Neural-network predictions for materials that may not exist.

At the ML-HSE06 + spin-orbit coupling level, a GaAs/Al$_{0.0625}$Ga$_{0.9375}$P$_{0.875}$Sb$_{0.125}$ heterostructure, (110) orientation, at the in-plane lattice constant of In$_{0.25}$Ga$_{0.75}$As (remark: this method failed a lab check) shows a conduction band offset E$_{c}$(Al$_{0.0625}$Ga$_{0.9375}$P$_{0.875}$Sb$_{0.125}$) − E$_{c}$(GaAs) of 0.27 eV. According to ML-HSE06 + spin-orbit coupling, MgSe/MgTe on MgS0.25Te0.75(001) (remark: this method failed a lab check) has a conduction band offset E$_{c}$(MgTe) − E$_{c}$(MgSe) of 0.68 eV.